# ML estimates for possibly hypothetical materials (not calculations)

ML-r2SCAN meta-GGA gives actinium tin telluride (Ac₄SnTe₃) (space group I4/mmm, #139) a shear modulus of 26.9 GPa.